Calculated results with some random noise added

{"formula": "Ga2O3", "sg": "C2/m", "case": "nitrogen hopping via vacancies, β-phase, on O's site, paired with a vacancy of O, charge +1", "xc": "approximate r2SCAN", "rate-limiting migration barrier (along [0 1 0]) [eV]": 2.35}
{"formula": "HfSiO4", "sg": "I41/amd", "case": "Ni interstitial, q = 0, zircon-type", "xc": "approximate HSE06", "kinetic barrier to long-range diffusion (along [0 0 1]) [eV]": 0.07}
{"formula": "C", "case": "Pd_i [0], diamond-cubic", "xc": "approximate r2SCAN", "long-range migration barrier (in all three dimensions) [eV]": 4.02}
{"formula": "ZrO2", "case": "diffusing Pt interstitials [+2], monoclinic", "xc": "approximate r2SCAN", "migration barrier (along [1 0 1]) [eV]": 3.49}
{"formula": "Cu2O", "sg": "Pn-3m", "case": "Ni in interstitial configuration with charge +1, cuprite, unpaired electrons: 1", "xc": "approximate HSE06", "migration energy (in all three dimensions) [eV]": 0.81}
{"formula": "SnO2", "sg": "P42/mnm", "case": "migration of interstitial Cl, rutile, charge -1", "xc": "approximate HSE06", "migration barrier (along [0 0 1]) [eV]": 0.57}
{"formula": "β-Si3N4", "case": "S_int carrying total charge 0", "xc": "approximate HSE06", "energy barrier for diffusion (excluding formation) (along [0 0 1]) [eV]": 0.71}
{"formula": "BeO", "case": "+5 state of Ta atom at an interstitial site, wurtzite", "xc": "approximate HSE06", "remark": "r2SCAN's barrier changed by +0.32 eV from the smaller supercell to the larger, so it may not be converged in the cell's size; In r2SCAN another form that isn't compact lies up to 0.2 eV below the one that the barrier counts from", "migration barrier (within the (0 0 1) plane) [eV]": 2.14}
{"formula": "In2O3", "case": "-4 state of In-site Zn with an adjacent In vacancy, bixbyite", "xc": "approximate HSE06", "remark": "The guest and the vacancy have formal charges of one sign, so they may repel, and be kept together only by the definition", "diffusion barrier (in all three dimensions) [eV]": 1.93}
{"formula": "garnet Y3Al5O12", "case": "interstitially diffusing Ag carrying total charge +1", "xc": "approximate HSE06", "migration barrier (in all three dimensions) [eV]": 1.03}
{"formula": "CaF2", "sg": "Fm-3m", "case": "Sn in interstitial configuration [0], fluorite-type", "xc": "approximate r2SCAN", "remark": "r2SCAN's barrier changed by -0.34 eV from the smaller supercell to the larger, so it may not be converged in the cell's size", "hopping barrier for long-range diffusion (in all three dimensions) [eV]": 1.35}
{"formula": "TaN", "case": "Sn_Ta + V_Ta complex, WC-type", "xc": "approximate r2SCAN", "rate-limiting migration barrier (at least along [0 0 1]) [eV]": 4.2}
{"formula": "W", "sg": "Im-3m", "case": "Mn migration by the vacancy mechanism, bcc, on W's site, paired with a vacancy of W", "xc": "approximate r2SCAN", "long-range migration barrier (in all three dimensions) [eV]": 1.63}
{"formula": "ZnS", "sg": "F-43m", "case": "interstitial Be diffusion, zinc-blende, charge +2", "xc": "approximate r2SCAN", "migration enthalpy (in all three dimensions) [eV]": 1.34}
{"formula": "bixbyite Sc2O3", "case": "P(i) in charge state +5", "xc": "approximate r2SCAN", "remark": "r2SCAN's barrier changed by -0.66 eV from the smaller supercell to the larger, so it may not be converged in the cell's size", "diffusion barrier (in all three dimensions) [eV]": 2.01}
{"formula": "rutile TiO2", "case": "vacancy-mediated Ta_Ti (V_Ti partner) with charge -3", "xc": "approximate HSE06", "hopping barrier for long-range diffusion (along [0 0 1]) [eV]": 2.14}
{"formula": "TaC", "sg": "Fm-3m", "case": "interstitial oxygen diffusion, rock-salt", "xc": "approximate r2SCAN", "energy barrier for diffusion (excluding formation) (in all three dimensions) [eV]": 0.57}
{"formula": "ZnTe", "case": "Fe atom at an interstitial site, q = +1, zinc-blende, unpaired electrons: 3", "xc": "approximate r2SCAN", "remark": "The search reached its limit of time before it had tried every likely hop, so a lower path is likelier than usual", "migration barrier (in all three dimensions) [eV]": 0.06}
{"formula": "zinc-blende CdTe", "case": "+1 state of Sb interstitial", "xc": "approximate HSE06", "remark": "The search reached its limit of time before it had tried every likely hop, so a lower path is likelier than usual", "hopping barrier for long-range diffusion (in all three dimensions) [eV]": 0.58}
{"formula": "SiC", "case": "Si-site N with an adjacent Si vacancy [+1], 3C, unpaired electrons: 2", "xc": "approximate HSE06", "remark": "In r2SCAN a form with the empty site further from the guest, or the host further rearranged, lies up to 0.4 eV below the lowest compact form; In r2SCAN the search met a form with two or more host atoms on other elements' sites, 6.0 eV under the path's top; The r2SCAN search in 128 sites also met a path whose top is at only about 4.5 eV", "migration enthalpy (in all three dimensions) [eV]": 5.59}
{"formula": "zinc-blende BAs", "case": "interstitial N atom, q = -1", "xc": "approximate r2SCAN", "migration barrier (in all three dimensions) [eV]": 1.6}
{"formula": "HfO2", "case": "+3 state of In_int, monoclinic", "xc": "approximate HSE06", "migration barrier (within the (-1 0 2) plane) [eV]": 2.66}
{"formula": "Y2O3", "sg": "Ia-3", "case": "migration of interstitial gallium, bixbyite, charge +3", "xc": "approximate r2SCAN", "hopping barrier for long-range diffusion (in all three dimensions) [eV]": 1.36}
{"formula": "litharge-type SnO", "case": "Co atom at an interstitial site with charge +1, unpaired electrons: 2", "xc": "approximate HSE06", "migration energy (within the (0 0 1) plane) [eV]": 0.55}
{"formula": "silicon", "case": "Mo on interstitial sites [0]", "xc": "approximate HSE06", "remark": "At the highest saddle the closed shell isn't the lowest electronic state; If the spin changes on the way, to 2 unpaired electrons, the barrier in r2SCAN could be as low as 2.26 eV; If the spin changes on the way, to 2 unpaired electrons, the barrier in HSE06 could be as low as 2.20 eV; If the spin changes on the way, to 4 unpaired electrons, the barrier in r2SCAN in the smaller cell could be as low as 2.32 eV", "long-range migration barrier (in all three dimensions) [eV]": 3.08}